Rough figures, taken from calculations and perturbed at random

compound & space group & case & theory & remark & result \\
\hline
orthorhombic HfO2 & Pca2_1 & Ti_Hf-N_O & approximate HSE06 & - & pair binding energy (positive means attraction) for N_O^- + Ti_Hf^- → (N_O-Ti_Hf)^2- -0.22 eV \\
baddeleyite (ZrO2) & - & V_O-N_O & approximate HSE06 & N_O–v_O(+6) may not be converged & pair binding energy (positive means attraction) for N_O^4+ + V_O^2+ → (N_O-V_O)^6+ -0.59 eV \\
beta-Ga2O3 & C2/m & O_i-S_O & approximate HSE06 & - & pair binding energy (positive means attraction) for Fermi energy at the conduction band edge -0.26 eV \\
cubic BN & F-43m & C_B-C_B & approximate HSE06 & - & pair binding energy (positive means attraction) for neutral defects 1.85 eV \\
3C-SiC & F-43m & P on Si's site next to a vacancy of C & approximate HSE06 & - & pair binding energy (positive means attraction) for P_Si^+ + V_C^0 + e⁻ → (P_Si-V_C)^0 1.19 eV \\
ZB GaAs & - & Sn_Ga-Si_Ga & approximate HSE06 & - & pair binding energy (positive means attraction) for Fermi energy at the valence band edge -0.42 eV \\
zircon-type ZrSiO4 & - & V_Si-P_Si & approximate HSE06 & P_Si–v_Si can rearrange into a lower defect; v_Si can rearrange into a lower defect & pair binding energy (positive means attraction) for Fermi energy at mid-gap 1.12 eV \\
monoclinic ordered Hf0.5Zr0.5O2 & Pc & C_O-C_O, long-range-ordered alloy & approximate HSE06 & a level of C_O–C_O may be missing & pair binding energy (positive means attraction) for C_O^2- + C_O^2- → (C_O-C_O)^4- -0.69 eV \\
InGaZnO4 & P2/m & vacancy of O next to a vacancy of O, an ordered alloy & approximate HSE06 & - & pair binding energy (positive means attraction) for V_O^0 + V_O^0 → (V_O-V_O)^0 0.27 eV \\
corundum (Al2O3) & - & Ti_Al-Si_Al & approximate HSE06 & - & pair binding energy (positive means attraction) for Fermi energy at mid-gap 0.27 eV \\
quartz (SiO2) & P3_221 & F_i-Ge_Si & approximate HSE06 & Ge_Si–F_i can rearrange into a lower defect; F_i can rearrange into a lower defect & pair binding energy (positive means attraction) for neutral defects -0.39 eV \\
wurtzite GaN & - & P_N-C_N & approximate HSE06 & - & pair binding energy (positive means attraction) for C_N^- + P_N^0 → (C_N-P_N)^- 0.37 eV \\
wurtzite AlN & P63mc & B on Al's site next to Ca on Al's site & approximate HSE06 & - & pair binding energy (positive means attraction) for Fermi energy at mid-gap 0.13 eV \\
hexagonal La2O3 & - & Zr_La-Hf_La & approximate HSE06 & - & pair binding energy (positive means attraction) for Hf_La^+ + Zr_La^+ → (Hf_La-Zr_La)^2+ 0.37 eV \\
zincite (ZnO) & - & Cl_O-Cl_O & approximate HSE06 & - & pair binding energy (positive means attraction) for neutral defects -0.91 eV \\
bixbyite In2O3 & Ia-3 & Mo_In-Al_In & approximate HSE06 & - & pair binding energy (positive means attraction) for Al_In^0 + Mo_In^3+ → (Al_In-Mo_In)^3+ 0.04 eV \\